ML-r²SCAN+rVV10 gives SrAgP(10-10) [P63/mmc] on top of Pd4S(001) [P-421c] (remark: this method failed a lab check) a work of interfacial separation of 2.36 J/m2.

ML-r²SCAN+rVV10 predicts that P42/mcm AgTaF6(001) on Pmn21 Cu2ZnSiS4(110) (remark: this method failed a lab check) has a work of interfacial separation of 0.49 J/m2.

ML-r²SCAN+rVV10 predicts that VH2(111) [Fm-3m] on top of NaMgF3(101) [Pnma] (remark: this method failed a lab check) has a work of interfacial separation of 0.56 J/m2.

ML-r²SCAN+rVV10 gives In(101) [I4/mmm] on top of PbTi3O7(001) [P21/m] (remark: this method failed a lab check) a work of interfacial separation of 0.61 J/m2.

ML-r²SCAN+rVV10 gives GeTe(100) [Fm-3m] on top of Bi2MgO6(100) [P42/mnm] (remark: this method failed a lab check) a work of interfacial separation of 2.23 J/m2.

ML-r²SCAN+rVV10 gives Pm-3m HoMg(100) on Pnma Sb2S3(100) (remark: this method failed a lab check) a work of interfacial separation of 4.05 J/m2.

ML-r²SCAN+rVV10 gives Nb5Si3(100) [I4/mcm] on top of Fe2B(101) [I4/mcm] (remark: this method failed a lab check) a work of interfacial separation of 4.41 J/m2.

ML-r²SCAN+rVV10 predicts that Sb2Te(0001) [P-3m1] on top of ZnGa2O4(110) [Fd-3m] (remark: this method failed a lab check) has a work of interfacial separation of 0.50 J/m2.

ML-r²SCAN+rVV10 predicts that Fm-3m K2O(110) on Fm-3m MgO(100) (remark: this method failed a lab check) has a work of interfacial separation of 0.62 J/m2.

ML-r²SCAN+rVV10 predicts that NaBr(100) [Fm-3m] on top of RuSb2(110) [Pnnm] (remark: this method failed a lab check) has a work of interfacial separation of 0.24 J/m2.

ML-r²SCAN+rVV10 gives CoSi(110) [P213] on top of IrAs3(110) [Im-3], fit 3 (remark: this method failed a lab check) a work of interfacial separation of 2.30 J/m2.

ML-r²SCAN+rVV10 predicts that SiC2N4(110) [Pn-3m] on top of MgB7(011) [Imma] (remark: this method failed a lab check) has a work of interfacial separation of 1.19 J/m2.

ML-r²SCAN+rVV10 predicts that ScAl3(111) [Pm-3m] on top of Bi2Te3(0001) [R-3m] (remark: this method failed a lab check) has a work of interfacial separation of 0.63 J/m2.

ML-r²SCAN+rVV10 gives I4/mmm ZrH2(112) on P212121 GeF2(011) (remark: this method failed a lab check) a work of interfacial separation of 1.47 J/m2.

ML-r²SCAN+rVV10 predicts that Au(111) [Fm-3m] on top of CuGaTe2(110) [I-42d] (remark: this method failed a lab check) has a work of interfacial separation of 1.04 J/m2.

ML-r²SCAN+rVV10 predicts that YSi(010) [Cmcm] on top of YH2(110) [Fm-3m] (remark: this method failed a lab check) has a work of interfacial separation of 1.45 J/m2.